Rough figures, taken from calculations and perturbed at random

Au (space group Fm-3m), N migration by the interstitial mechanism, fcc by approximate r²SCAN => migration barrier for 3D percolation 0.78 eV
hafnium(IV) silicate (HfSiO$_4$) (space group I4$_1$/amd, #141), chlorine diffusing interstitially, zircon-type, q = -1 by approximate HSE06 (remark: In r2SCAN a form with the displaced host atom further from the guest, or the host further rearranged, lies up to 0.6 eV below the lowest compact form) => migration energy (E$_m$) parallel to [0 0 1] 0.24 eV
yttrium aluminium garnet (Y$_3$Al$_5$O$_{12}$) (space group Ia$\bar{3}$d, #230), phosphorus diffusing interstitially, garnet, q = +5 by approximate r²SCAN => migration barrier for 3D percolation 3.01 eV
cadmium(II) telluride (CdTe), zirconium diffusing interstitially, q = +4 by approximate HSE06 => migration barrier for 3D percolation 1.57 eV
tin(II) oxide (SnO) (space group P4/nmm, #129), sodium diffusing interstitially, tetragonal, q = +1 by approximate r²SCAN => migration barrier in the (0 0 1) plane 1.14 eV
lanthanum sesquioxide (La$_2$O$_3$) (space group P$\bar{3}$m1, #164), diffusion of oxygen-site nitrogen via oxygen vacancies, hexagonal, q = -1 by approximate r²SCAN (remark: At the highest saddle the closed shell isn't the lowest electronic state) => migration barrier in the (0 0 1) plane 1.25 eV
scandium sesquioxide (Sc$_2$O$_3$) (space group Ia$\bar{3}$, #206), hafnium diffusing interstitially, bixbyite, q = +4 by approximate r²SCAN (remark: In r2SCAN another form that isn't compact lies up to 0.1 eV below the one that the barrier counts from) => migration barrier for 3D percolation 3 eV
TiSi2 (space group Fddd), Ag migration by the vacancy mechanism, C54, on Ti's site, paired with a vacancy of Ti by approximate r²SCAN => migration energy (E$_m$) parallel to [0 1 1] 4.72 eV
gallium mononitride (GaN), antimony diffusing interstitially, q = -1 by approximate HSE06 (remark: In r2SCAN a form with the displaced host atom further from the guest, or the host further rearranged, lies up to 0.3 eV below the lowest compact form) => migration barrier in the (0 0 1) plane 2.52 eV
aluminum(III) oxide (Al$_2$O$_3$) (space group C2/m, #12), nickel diffusing interstitially, θ-phase, q = 0 by approximate r²SCAN => migration energy (E$_m$) parallel to [0 1 0] 0.09 eV
silicon(IV) oxide (SiO$_2$) (space group P3$_2$21, #154), nitrogen diffusing interstitially, α-quartz, q = -3 by approximate r²SCAN (remark: r2SCAN's barrier changed by +0.39 eV from the smaller supercell to the larger, so it may not be converged in the cell's size; In r2SCAN another form that isn't compact lies up to 0.2 eV below the one that the barrier counts from; The lowest form's or the saddle's largest moves, in the smaller cell and then in HSE06, add up to over 0.8 Å, so HSE06's value is less sure) => migration barrier for 3D percolation 1.42 eV
lanthanum aluminium oxide (LaAlO$_3$) (space group R$\bar{3}$c, #167), nitrogen diffusing interstitially, rhombohedral, q = -1 by approximate r²SCAN => migration barrier for 3D percolation 1.54 eV
tungsten(IV) selenide (WSe$_2$) (space group P6$_3$/mmc, #194), zinc diffusing interstitially, bulk 2H, q = 0 by approximate HSE06 => migration barrier in the (0 0 1) plane 1.11 eV
carborundum (SiC) (space group P6$_3$mc, #186), diffusion of silicon-site aluminum via silicon vacancies, 4H, q = -2, unpaired electrons: 3 by approximate r²SCAN (remark: The lowest form has the vacancy as far from the guest as the definition allows, so they may repel, and be kept together only by the definition; If the spin changes on the way, to 1 unpaired electrons, the barrier in r2SCAN could be as low as 3.64 eV) => migration barrier in the (0 0 1) plane 3.94 eV
germanium (Ge), beryllium diffusing interstitially, q = +2 by approximate r²SCAN => migration barrier for 3D percolation 0.55 eV
calcium difluoride (CaF$_2$) (space group Fm$\bar{3}$m, #225), silicon diffusing interstitially, fluorite-type, q = 0 by approximate r²SCAN => migration barrier for 3D percolation 0.48 eV
tantalum(III) nitride (TaN) (space group P$\bar{6}$m2, #187), diffusion of tantalum-site germanium via tantalum vacancies, WC-type by approximate r²SCAN => migration barrier in the (0 0 1) plane 3.67 eV
germanium(IV) oxide (GeO$_2$) (space group P3$_1$21, #152), diffusion of oxygen-site fluorine via oxygen vacancies, α-quartz, q = +1 by approximate r²SCAN => migration barrier for 3D percolation 3.19 eV
zirconium(IV) silicate (ZrSiO$_4$) (space group I4$_1$/amd, #141), indium diffusing interstitially, zircon-type, q = +3 by approximate r²SCAN => migration energy (E$_m$) parallel to [0 0 1] 0.14 eV
disilicon dinitride oxide (Si$_2$N$_2$O) (space group Cmc2$_1$, #36), chlorine diffusing interstitially, orthorhombic, q = -1 by approximate HSE06 => migration energy (E$_m$) parallel to [0 0 1] 0.91 eV
zinc monoxide (ZnO), nitrogen diffusing interstitially, q = +1, unpaired electrons: 2 by approximate r²SCAN => migration barrier for 3D percolation 2.73 eV
Cu2O (space group Pn-3m), P migration by the interstitial mechanism, cuprite, charge +1 by approximate r²SCAN (remark: At the highest saddle the closed shell isn't the lowest electronic state) => migration barrier for 3D percolation 1.27 eV
indium monophosphide (InP), diffusion of indium-site beryllium via indium vacancies, q = -4 by approximate r²SCAN (remark: The guest and the vacancy have formal charges of one sign, so they may repel, and be kept together only by the definition) => migration barrier for 3D percolation 2.02 eV